Predictions of a model fitted to DFT (not calculations)

With ML-r2SCAN+rVV10 with HSE06 band edges, we obtain for Pd(111) on MoO3(100) (molybdite structure) an n-type SBH of 0.40 eV.